According to ML-r²SCAN, glassy Se34Sn22Te44 (remark: a learned potential made the glass) has a static dielectric constant of 23.3.
According to ML-r²SCAN, amorphous Al55Zr20Pb17Ta8 oxide (remark: a learned potential made the glass) has a static dielectric constant of 14.5.
According to ML-r²SCAN, glassy Si0.51Mg0.42Al0.07O1.545 (remark: a learned potential made the glass) has a static dielectric constant of 6.69.
At the ML-r²SCAN level, glassy NbZnYOxNy (Nb:Zn:Y = 56:29:15, O:N = 50:50) (remark: a learned potential made the glass) shows a static dielectric constant of 26.3.
According to ML-r²SCAN, glassy S31Te47Ti22 (remark: a learned potential made the glass) has a static dielectric constant of 26.5.
At the ML-r²SCAN level, glassy Hf0.48Ta0.25Sc0.15Ti0.12O2.05 (remark: a learned potential made the glass) shows a static dielectric constant of 20.1.
According to ML-r²SCAN, amorphous Ge50Sb21Se29 (remark: a learned potential made the glass) has a static dielectric constant of 25.9.
At the ML-r²SCAN level, glassy SiAlOxNy (Si:Al = 55:45, O:N = 72:28) (remark: a learned potential made the glass) shows a static dielectric constant of 7.13.
According to ML-r²SCAN, glassy Ge8In26S66 (remark: a learned potential made the glass) has a static dielectric constant of 13.0.
At the ML-r²SCAN level, glassy Te0.61Ti0.33Zr0.06O2 (remark: a learned potential made the glass) shows a static dielectric constant of 23.4.
According to ML-r²SCAN, glassy Ge15Sb30Se55 (remark: a learned potential made the glass) has a static dielectric constant of 21.3.
According to ML-r²SCAN, glassy Hf0.74Ti0.1Si0.09Zr0.07O2 (remark: a learned potential made the glass) has a static dielectric constant of 18.3.